Rough figures, taken from calculations and perturbed at random

An interstitial Cr atom adjacent to Al at a substitutional site in Si was studied in approximate hybrid DFT (HSE06), where its association energy for Al_Si^{-} + Cr_i^{+} + h⁺ -> (Al_Si-Cr_i)^{+} (energy cost of separating the pair) equals 1.23 eV. Ca at the Zr position adjacent to C at the O position in monoclinic ZrO2 was studied in approximate hybrid DFT (HSE06), where its association energy for C_O^{0} + Ca_Zr^{2-} -> (C_O-Ca_Zr)^{2-} (energy cost of separating the pair) equals 0.21 eV.